A machine-learned model estimated all of the following values to approximate the stated functional; they are not calculations or measurements. Some random noise has been added.

[ML-estimated r2SCAN+rVV10] The relaxed film-substrate work of separation for nickel monoaluminide (110) on VSi-terminated trivanadium silicide (001) (A15 structure) with 9.9e14 fluorine atoms per square centimetre between them (remark: this method has passed no lab check, and failed one on pairs that react) is about 0.7 J/m^2.
The ML-estimated r²SCAN functional places the relaxed work of separation for a layer of tin(100) on a substrate of tantalum disilicide (10-11) (C40 structure) with 13.5 atoms/nm² of boron sandwiched between them (remark: not checked against measurements) at about 0.4 J/m^2.
With exchange and correlation described by ML-estimated r²SCAN, the separation energy per unit area (after relaxation, impurity kept on the side that minimizes the energy) for the tin(100)/lithium oxide (111) (antifluorite structure) interface after the addition of an amount of chlorine equivalent to 1.17 ML (remark: not checked against measurements) is 0.1 J/m^2.
Note that the ML-estimated r²SCAN relaxed work of separation for an interface holding chlorine impurities at 1.1e15 cm⁻² between platinum(001) and zirconium silicate (100) (zircon structure) (remark: not checked against measurements) is 0.0 J/m^2.
ML-estimated r2SCAN+rVV10 relaxed work of separation for a film of yttrium(0001) on tantalum nitride (10-11) (ε-TaN structure) with fluorine at 1.17 monolayer coverage at the interface (remark: this method has passed no lab check, and failed one on pairs that react): about 2.3 J/m^2.
If you need the relaxed work of separation (impurity left on the energetically preferred surface) for tantalum monoboride (111) (CrB structure) coated with titanium aluminide (101), with 0.38 ML of magnesium at the boundary (remark: not checked against measurements), ML-estimated r²SCAN gives 1.55 J/m^2.
The ML-estimated r2SCAN+rVV10 functional places the interfacial work of separation (both surfaces relaxed, impurity retained by the one that binds it more strongly) for a film of platinum(001) on hafnium silicate (100) (zircon structure) with boron at 12.8 atoms per nm² at the interface (remark: this method failed a lab check: a work of adhesion's change between two substrates) at about 1.4 J/m^2.
Based on ML-estimated r²SCAN, the relaxed work of separation (impurity left on the energetically preferred surface) for the iridium(111)/BaO-terminated barium stannate (001) (cubic perovskite structure) stack with sulfur at an areal density of 9.8 nm^-2 between the layers (remark: not checked against measurements) is estimated at 0.11 J/m^2.
The ML-estimated r2SCAN+rVV10 prediction for the impurity-modified work of separation of gold(001) on Hf-terminated strontium hafnate (101) (orthorhombic perovskite structure) with sulfur at a coverage of 0.50 ML trapped beneath the film (remark: this method failed a lab check: a work of adhesion's change between two substrates) is 0.9 J/m^2.
